About these data: all values are estimated by a machine-learned model of the named method and are neither calculated nor measured. Some random noise has been added.

If you need the pair binding energy for the nearest-neighbour pair of one Al atom in place of a host Ga atom and Zr on the Ga sublattice in wurtzite GaN (remark: all defects neutral), ML-HSE06 gives about 0.89 eV.
For the interfacial work of separation of baddeleyite-type HfO2(001) covered first with Cl at an areal density of 13.9 nm^-2 and then with Ru(0001) (remark: this method failed a lab check: a work of adhesion's change between two substrates), ML-r2SCAN+rVV10 yields 0.4 J/m2.
According to ML-r2SCAN+rVV10, the impurity-modified work of separation for a film of Al(111) on MgF2(110) (rutile structure) with a sheet density of 8.8e14 C atoms per cm² at the interface (remark: this method failed a lab check: a work of adhesion's change between two substrates) equals 0.5 J/m².
For the segregation energy per atom (most stable interface position minus a position inside the semiconductor) for the Cu interstitial where FeCo2Si (Heusler type) meets Si(110) (remark: an idealized interface), the ML-r2SCAN value is about -1.64 eV.
Applied to the Sn(100)/HfO2(001) (baddeleyite structure) interface after the addition of S at a coverage of 1/3 ML (remark: this method failed a lab check: a work of adhesion's change between two substrates), ML-r2SCAN+rVV10 gives the work of separation after relaxation as about 0.80 J/m2.
For the TiAl3/Ge(111) heterointerface hosting an interstitial Cl atom (remark: an idealized interface), the best-site segregation energy at the ML-r2SCAN level of theory is -2.1 eV.
We report the ML-r2SCAN+rVV10 work of separation (relaxed separated slabs minus the joined interface, per unit area, with the impurity on its preferred side) for the Sc(0001)/TaN-ended ε-Fe2N-type Ta2N(11-21) boundary decorated with P at 2.9 atoms per nm² (remark: this method has passed no lab check, and failed one on pairs that react) as 3.5 J/m².
The segregation energy per dopant atom obtained with ML-r2SCAN for an interface between Ru and Si(111) containing the Mg_Si substitutional defect (remark: an idealized interface) is -3.68 eV.
In the case of a single Nb interstitial at the boundary between Si(111) and a film of Er5Si3 (remark: an idealized interface), the interface segregation energy (lowest-energy interface site minus semiconductor bulk site) from ML-r2SCAN is about -2.7 eV.
System: a defect pair in zinc-blende BAs with Ga occupying one B site next to Li occupying one B site; functional: ML-HSE06; neutral-pair binding energy (positive when the pair is more stable than its separate neutral parts): about 0.4 eV.
The value we adopt for the ML-HSE06 neutral-pair binding energy of ZnS (F-43m) with one Bi atom in place of a host S atom sitting right next to one Al atom in an interstitial position is 3.5 eV.
Our ML-r2SCAN estimate of the bulk-to-interface segregation energy for Te substituting for Si at the interface of Zr2Cu on Si(001) (remark: an idealized interface) is about -2.4 eV.
Applied to Pd(001)/MoO2(100) (tugarinovite structure) with 9.1 atoms/nm² of S between film and substrate (remark: not checked against measurements), ML-r2SCAN gives the relaxed separation work as 0.5 J/m².
What does ML-r2SCAN+rVV10 give for the relaxed work of separation (impurity left on the energetically preferred surface) of Al3Sc(111) bonded to VSi-ended A15-type V3Si(001) with H at an areal density of 6.9 nm^-2 in between (remark: this method has passed no lab check, and failed one on pairs that react)? 2.4 J/m2.
